About these data: all values are estimated by a machine-learned model of the named method and are neither calculated nor measured. Some random noise has been added.

Q: What is the ML-HSE06 hybrid DFT association energy (neutral defects, positive if bound) for a Ta–W defect pair (Taᵢ–Wᵢ) in diamond-cubic Ge? A: 1.45 eV.
Evaluating the relaxed separation work (lower of the values for leaving the impurity on the film or on the substrate) for an interface holding sulfur at 2.5 atoms per nm² between Ag(111) and MnP-structured NiGe(111) (remark: this method has passed no lab check, and failed one on pairs that react) with ML-r2SCAN+rVV10 gives 1.48 J m-2.
For the binding energy of the complex (isolated defects minus complex) for neutral pair from neutral constituents for the (Sb_Si + S_Si) complex in zinc blende SiGe (chemically ordered alloy), the ML-HSE06 hybrid DFT value is 0.5 eV.
The value we adopt for the ML-HSE06 hybrid DFT binding energy of the complex for neutral pair from neutral constituents (positive if bound) of the (Ni_i + Te_As) complex in zinc blende aluminium arsenide is 0.10 eV.
Within the ML-r2SCAN meta-GGA approximation, the relaxed film-substrate work of separation for the Al3Sc(111)/TiSi2(111) (C54 type) junction incorporating 6.7 atoms/nm² of oxygen (remark: not checked against measurements) takes the value about 0.7 J m-2.
ML-HSE06 hybrid DFT neutral-pair binding energy for the nearest-neighbour pair of the copper-on-W substitution and the zinc adatom in WSe2 monolayer: 2.4 eV.
For ruthenium at an interstitial site at the plane of contact between Gd and SiGe(110) (remark: an idealized interface), the minimum segregation energy (interface minus semiconductor interior, at the most favourable site) at the ML-r2SCAN meta-GGA level of theory is about -4.8 eV.
The ML-HSE06 hybrid DFT data give the binding energy (positive if they attract) (between neutral defects) for the W-Co pair (W_i–Co_i) in HfSiO4 (I41/amd) as about 1.7 eV.
The value we adopt for the ML-HSE06 hybrid DFT pair binding energy (neutral pair from neutral constituents, isolated defects minus complex) of the Be_Al–Cd_Al pair in corundum (aluminium oxide) is about 0.6 eV.
Property: binding energy (positive if they attract) (between neutral defects); system: the N–Na complex (N_O–Na_i) in theta-Al2O3; ML-HSE06 hybrid DFT value: 5.1 eV.
When a sulfur–scandium defect pair (S_i–Sc_i) in cassiterite (SnO2) is treated with ML-HSE06 hybrid DFT, the binding energy Eb for neutral defects (> 0 is attractive) is 2.1 eV.
Based on ML-HSE06 hybrid DFT, the pair binding energy (energy released on pairing) for neutral defects for the B–Cu complex (B_{i}–Cu_{Ge}) in diamond-cubic Ge is estimated at 2.38 eV.
